Estimates for ideal, clean interfaces

Formula  Method  Remark  Ideal work of separation [J/m^2]
Al(111)/Mo-terminated Mo$_3$Si(001) (A15 type)  surrogate r2SCAN+rVV10  this method has passed no lab check, and failed one on pairs that react  3.39